Neural-network predictions (not calculations).

ML-r2SCAN+rVV10 run on cubic CoSi(100) on cubic MgSe(100) (remark: this method failed a lab check) finished: separation work = 0.99 J/m²
ML-HSE06 hybrid DFT run on Si31C33 (space group P3m1, trigonal), Al substituting for C (remark: further charges may be stable) finished: acceptor level (0/-) above Ev = 1.69 eV